Gd2ZrO5 [C2/m] was studied in ML-r²SCAN, where its phonon free energy Fph(1000 K) equals -256 meV per atom.

Within ML-r²SCAN shifted to the HSE06 gap, NaKPbO3 [Cmcm] is found to have an absorption coefficient at 589 nm from direct transitions of 0.0 per μm.

Y3ScAg6Au4 [P2_1/m] was studied in ML-r²SCAN, where its elastic constant C33 equals 134 GPa.

Na2Ni3F8 [P4332] was studied in ML-r²SCAN, where its site magnetic moment (max.) equals 1.70 μ_B.

K2Sn(OH)6 [Amm2] (at T = 300 K) was studied in ML-r²SCAN, where its frequency below which phonons contribute 50% of κL equals 50.7 cm⁻¹.

Ti10C7 [P-31m] was studied in ML-r²SCAN, where its bulk modulus equals 189 GPa.

Li16MnCd3Cu7Ag21 [P-1] was studied in ML-r²SCAN, where its atomisation energy per atom equals 2.60 eV/atom.

BaMo2O4(PO4)2 [P21/c] was studied in ML-r²SCAN, where its averaged LO-phonon energy ELO equals 54.1 meV.

Tb2Ti2O5Se2 [I4/mmm] was studied in ML-r²SCAN, where its stabilisation energy of the electron polaron equals 132 meV.

Ba2SmSbO6 [C2/m] was studied in ML-r²SCAN, where its electronic polarizability volume equals 18.4 Å³ per formula unit.

Within ML-r²SCAN, Hf5AuAs3 [P6_3/mcm] is found to have a cohesive energy including spin-orbit coupling of 5.58 eV/atom.

La2BeIr3Ge4 [P-4m2] was studied in ML-r²SCAN, where its ΔEf with SOC equals -0.76 eV/atom.

Within ML-r²SCAN, LaGa2Al [P6_3/mmc] is found to have an average volume per atom of 22.0 Å3/atom.

Ca8TiReNi9O30 [F-43m] was studied in ML-r²SCAN+U, where its Debye temperature θD from the average phonon frequency equals 716 K.

Sc2In2N3 [Pnma] was studied in ML-r²SCAN, where its elastic constant C13 equals 71 GPa.

LiGa5Se4Te4 [P-42m] was studied in ML-r²SCAN, where its maximum shear piezoelectric coefficient d equals 4.3 pC/N.